Properties predicted by machine learning.

Crystal  Symmetry  Functional  Result
hexagonal TiMoB₄  P6/mmm  ML-r²SCAN  bulk/shear modulus ratio 1.27
hexagonal Ca₈Sc₆Zn₈Os₇  P6₃mc  ML-r²SCAN  700–1350 nm absorption cross section per volume of a sphere in water in the small-particle limit 5.07 μm²/μm³